Predictions of a model fitted to DFT for real and hypothetical materials.

## a-SiO$_{2}$/(Mo,Dy)O$_{x}$/a-HfO$_{2}$ (Mo:Dy = 50:50 in the interlayer)
ML-r²SCAN results
remark: a learned potential made the glass; this method failed a lab check; the HfO2 is largely crystalline
threshold shift: -0.231 V